# Approximate values from a learned model (not calculations)

Be5SeS4 (P3m1) / ML-r2SCAN / r2SCAN gap without the coupling 2.93 eV
K3NaBr4 (I4/mmm) / ML-r2SCAN / r2SCAN gap without the coupling 5.03 eV